Properties predicted by machine learning for known or invented materials (not calculations)

crystal	space group	method	estimated energy gap including spin-orbit interaction [eV]
orthorhombic Rb<sub>3</sub>La<sub>3</sub>Si<sub>2</sub>GeSe<sub>12</sub>	P2<sub>1</sub>2<sub>1</sub>2<sub>1</sub>	ML-HSE06 hybrid DFT	2.5
KCuAsO4	Pba2	ML-HSE06 hybrid DFT	3.8
tetragonal Hf<sub>4</sub>Ni<sub>22</sub>SbAs<sub>6</sub>	P-4m2	ML-r2SCAN meta-GGA	0.0
tetragonal Ra<sub>2</sub>CaHgMo<sub>4</sub>O<sub>16</sub>	P-4	ML-HSE06 hybrid DFT	4.4
monoclinic Sr<sub>2</sub>HfZrS<sub>6</sub>	P2<sub>1</sub>/m	ML-GW (G0W0@r2SCAN)	2.0
Tl3USe4	P2/c	ML-r2SCAN+rVV10	0.6
monoclinic CsLi<sub>2</sub>HfF<sub>8</sub>	C2/m	ML-r2SCAN meta-GGA	1.3
triclinic Tl<sub>3</sub>AgHgSbBr<sub>9</sub>	P1	ML-HSE06 hybrid DFT	2.3